Surrogate-model predictions

| Compound | Method | Remark | Ideal work of separation [J/m2] |
|---|---|---|---|
| SrPd5(11-21) [P6/mmm]/Ru(0001) [P63/mmc] | ML-estimated r2SCAN+rVV10 | - | 3.49 |
| Be(0001) in contact with ThO2(110) | ML-estimated r2SCAN+rVV10 | this method failed a lab check: a work of adhesion's change between two substrates | 0.96 |
| PbSe(100) [Fm-3m]/GeTe(11-20) [R3m] | ML-estimated r2SCAN+rVV10 | - | 0.44 |
| CoAl(110) [Pm-3m]/TiSe2(0001) [P-3m1] | ML-estimated r2SCAN+rVV10 | - | 1.1 |
| W(100) [Im-3m]/LiC(011) [Immm] | ML-estimated r2SCAN+rVV10 | this method failed a lab check: work of separation | 2.66 |
| Ti3SiC2(10-12) [P63/mmc]/InAs(100) [F-43m] | ML-estimated r2SCAN+rVV10 | this method failed a lab check: work of separation | 1.82 |
| P6/mmm TiB2(10-11) on Pm-3m TiRe(100) | ML-estimated r2SCAN+rVV10 | - | 5.06 |
| I-4 ZnGa2S4(100) on I41/a CaWO4(001) | ML-estimated r2SCAN+rVV10 | - | 0.61 |
| FeB(110) [Pnma]/Al(111) [Fm-3m] | ML-estimated r2SCAN+rVV10 | - | 3.09 |
| Zr2InN(10-10) [P63/mmc]/Cu3Au(110) [Pm-3m] | ML-estimated r2SCAN+rVV10 | - | 1.97 |
| C2/m AlNbO4(001) on P42/mnm GeO2(110) | ML-estimated r2SCAN+rVV10 | - | 1.07 |
| Fm-3m TaN(100) on Cmcm LaRh(001) | ML-estimated r2SCAN+rVV10 | - | 1.8 |
| Pm-3m ErMg(111) on Pnnm Pd2B(010) | ML-estimated r2SCAN+rVV10 | - | 3.54 |
| P63/mmc AuSn(10-11) on R-3m NiBr2(0001) | ML-estimated r2SCAN+rVV10 | this method failed a lab check: work of separation | 0.36 |
| Im-3m V(110) on R-3c Fe2O3(10-11) | ML-estimated r2SCAN+rVV10 | this method failed a lab check: work of separation | 4.07 |
| Fd-3m ZrMo2(111) on P6/mmm ThNi2(10-11) | ML-estimated r2SCAN+rVV10 | - | 4.11 |
| I41/amd HfSiO4(100) on P63/mmc ScAl3C3(0001) | ML-estimated r2SCAN+rVV10 | - | 1.79 |
| Nb3Au(110) [Pm-3n]/C(100) [Fd-3m] | ML-estimated r2SCAN+rVV10 | this method failed a lab check: work of separation | 4.67 |
| Cr3Si(100) [Pm-3n]/Ta5B6(010) [Cmmm] | ML-estimated r2SCAN+rVV10 | - | 6.28 |
| Pm-3n Nb3Pt(110) on P63/mmc Hf(10-10) | ML-estimated r2SCAN+rVV10 | - | 4.46 |
| Im-3m V(100) on Cmcm TaB(010) | ML-estimated r2SCAN+rVV10 | - | 5.03 |
| Fe3Al(110) [Fm-3m]/HfO2(100) [P42/nmc] | ML-estimated r2SCAN+rVV10 | this method failed a lab check: work of separation | 1.64 |
| Cr3C2(001) [Pnma]/Ca3WO6(010) [P21/c] | ML-estimated r2SCAN+rVV10 | this method failed a lab check: work of separation | 2.27 |
| Fm-3m HoAs(100) on P63/mmc Re(0001) | ML-estimated r2SCAN+rVV10 | - | 2.5 |